Machine-learning estimates, not calculations

Calculations on I4/mmm ZrH2(112) on I-42d SiO2(001) with ML-estimated r2SCAN+rVV10 (remark: this method failed a lab check: work of separation) yield a work of separation of 2.26 J/m2.
With ML-estimated r2SCAN+rVV10, we obtain for hexagonal NiSb(10-11)/rhombohedral KErTe2(11-20) (remark: this method failed a lab check: work of separation) a work of separation of 1.11 J/m2.
Calculations on rhombohedral PtCoO2(0001)/cubic Nb3Sn(111) with ML-estimated r2SCAN+rVV10 yield a work of separation of 5.86 J/m2.
Calculations on orthorhombic HfSi(001)/tetragonal SrWO4(101) with ML-estimated r2SCAN+rVV10 (remark: this method failed a lab check: work of separation) yield a work of separation of 0.94 J/m2.
With ML-estimated r2SCAN+rVV10, we obtain for tetragonal Mo5Si3(100)/tetragonal V3S(110) a work of separation of 4.22 J/m2.
With ML-estimated r2SCAN+rVV10, we obtain for orthorhombic Y3Ge5(011)/cubic Co3O4(100) (remark: this method failed a lab check: work of separation) a work of separation of 3.86 J/m2.
Calculations on hexagonal TiB2(10-11)/tetragonal TaRu(101) with ML-estimated r2SCAN+rVV10 yield a work of separation of 4.27 J/m2.
With ML-estimated r2SCAN+rVV10, we obtain for a W(110) coating on ScN(001) (rock salt type) (remark: this method failed its lab check) a work of separation of 2.39 J/m2.